Q: What does ML-r2SCAN shifted to the HSE06 gap give for HfZr$_2$Ni$_4$Sb$_4$ [No. 121]?
A: The direct optical absorption coefficient α at λ = 589 nm is 43.4 per μm.

Task: estimate the ML-r2SCAN+rVV10 result for F-43m AlSb(110) on R-3m Sr2NI(0001).
Answer: closest atomic contact across the interface 3.19 angstrom

Q: What does ML-DFT (r2SCAN) give for Ni$_4$Rh$_{11}$Ge$_5$ [No. 26]?
A: The maximum local moment m$_{max}$ is 0.80 Bohr magnetons.

Q: What does ML-DFT (r2SCAN) give for YTc$_4$C$_3$N$_2$ [No. 1]?
A: The reflectance (λ = 550 nm) is 47.3 %.

Q: What does ML-DFT (r2SCAN) give for NbCr$_3$Ga$_2$N$_2$ [No. 8]?
A: The asymptotic Curie temperature is -888 K.

Q: What does ML-r2SCAN+rVV10 shifted to the HSE06 gap give for Rb$_6$Ti$_2$In$_2$Te$_{13}$ [No. 164]?
A: The theoretical maximum power conversion efficiency of a 0.5 μm thick solar cell from direct absorption is 28.0 %.

Q: What does ML-DFT (r2SCAN) give for Sc$_2$MgGa [No. 225]?
A: The interband ε$_2$ at 1.25 eV is 30.6.

Q: What does ML-DFT (r2SCAN) give for Bi4S7 [P-1]?
A: The predicted volume deformation potential of the band gap a$_V$ is 1.08 eV.

Q: What does ML-DFT (r2SCAN) give for the neutral Gd vacancy (V$_{\mathrm{Gd}}$) in Li$_3$Gd [No. 59] (Gd-rich)?
A: The defect formation energy without geometry optimisation is 1.88 eV.

Task: estimate the ML-DFT (r2SCAN) result for Au$_4$C$_3$ [No. 160].
Answer: hole polaron binding energy 4.5 meV

Q: What does ML-DFT (r2SCAN) give for ZrNiAl5 [P4/mmm]?
A: The density of states at the Fermi energy is 0.362 per eV per atom.

Task: estimate the ML-DFT (r2SCAN) result for K$_2$CeO$_3$ [No. 36].
Answer: maximum phonon frequency 611 cm-1